Neural-network predictions

ML-r2SCAN run on orthorhombic TiW₃B₄ in Pmm2 finished: bulk modulus K = 329 GPa
ML-r2SCAN run on RhIr3C in Pm-3m finished: elastic shear modulus = 160 GPa
ML-r2SCANh run on cubic Zn₈ZrTi₇O₂₄ in Fd3̄m finished: optical permittivity ε_opt = 4.94
ML-HSE06 run on monoclinic Ca₂RuOF₆ in Cc, (111̄) surface plane, from the bulk band edges finished: E_vac − E_VBM = 7.02 eV
ML-r2SCAN+U run on triclinic Zr₂Sn₂Pt₂WO₁₃ in P1̄ finished: optical permittivity ε_opt = 5.95
ML-r2SCAN+rVV10 run on tetragonal SnBi₂As₃ in I4/mmm, (101) surface plane finished: E_vac − EF = 4.45 eV
ML-r2SCAN run on cubic Sr₃SnS₄ in I4̄3m finished: formation enthalpy = -1.94 eV atom⁻¹
ML-r2SCAN run on amorphous Fe₀.₆₃P₀.₁₈Pb₀.₁₁Ta₀.₀₈ alloy (remark: a learned potential made the glass; the modulus is about 15% above a fully relaxed glass's) finished: Young's modulus = 107 GPa
an ML model of a dielectric-dependent hybrid + spin-orbit coupling run on Ba₀.₅Pb₀.₅TiO₃–KTaO₃ heterointerface, pseudomorphic on Ca₀.₅Pb₀.₅Zr₀.₅Sn₀.₅O₃(001) (remark: this method failed a lab check) finished: band offset VBM(first layer) − VBM(second layer) = 0.76 eV
an ML model of a dielectric-dependent hybrid + spin-orbit coupling run on β-Ga₂O₃–β-Al₀.₅In₀.₅GaO₃ heterointerface, pseudomorphic on β-Ga₂O₃(2̄01) (remark: this method failed a lab check) finished: band offset VBM(first layer) − VBM(second layer) = -0.41 eV
ML-r2SCAN run on amorphous Hf80Sc20 oxide (remark: a learned potential made the glass) finished: static k value = 19.5
ML-r2SCAN run on largely disordered LuNb on amorphous HfO2 (remark: a learned potential made the glass) finished: unrelaxed Wad = 4.28 J/m²
ML-r2SCAN run on amorphous Fe₀.₇₄Hf₀.₂₁P₀.₀₅ alloy (remark: a learned potential made the glass; the modulus is about 15% above a fully relaxed glass's) finished: Young's modulus = 131 GPa
ML-r2SCAN run on tetragonal Be₂GeSiN₄ in I4̄2m, temperature: 300 finished: average lattice thermal conductivity κL at 300 K without isotope scattering (Boltzmann transport equation, r2SCAN) = 122 W/(m K)
ML-r2SCAN with HSE06 band edges run on SiGe(100) with a CaGe₂ overlayer (remark: this method failed a lab check) finished: n-SBH = 0.50 eV
ML-r2SCAN+rVV10 run on monoclinic N₇H₄Cl₄FCeO in P2₁/m finished: predicted band-gap energy = 1.12 eV
ML-r2SCAN run on cubic Fe₁₃Tl₃ in Pm3̄m, (100) surface plane finished: surface energy γ = 1.33 J/m²
ML-HSE06 + spin-orbit coupling run on Ge–SiGe (43.75% Ge) heterointerface, pseudomorphic on Si₀.₅₉₃₇₅Ge₀.₄₀₆₂₅(001) (remark: this method failed a lab check) finished: band offset CBM(second layer) − CBM(first layer) = -0.26 eV
ML-r2SCAN run on LiNdBe2F8 in P21 finished: hole effective mass = 18.6 m_e
ML-r2SCAN with hybrid band edges run on a-Al₀.₉Be₀.₁S₁.₂₄N₀.₁₄ deposited on GaN (remark: a learned potential made the glass; this method failed a lab check) finished: conduction-edge offset (barrier for electrons) = 1.90 eV
ML-r2SCAN run on Fe5F in P-3m1, (11-20) surface finished: E_vac − EF = 4.43 eV
ML-r2SCAN+rVV10 with HSE06 band edges run on hexagonal GaS(0001) contacted by fcc Pt(110) (remark: this method failed a lab check) finished: n-SBH = 0.77 eV
ML-r2SCAN run on monoclinic SbAgO₂ in P2/c finished: formation enthalpy = -0.97 eV atom⁻¹
ML-HSE06 run on monoclinic LaCuOI₂ in P2₁/m finished: optical permittivity ε_opt = 4.75